Within ML-r2SCAN meta-GGA, nickel containing dissolved phosphorus at 900 kelvin is found to have a free energy of grain boundary segregation of -1.00 eV.